Surrogate-model predictions

{"formula": "trigonal CaZn2As2(0001) on a tetragonal KAgO(110) substrate", "xc": "ML-r2SCAN+rVV10", "work of separation [J/m²]": 0.63}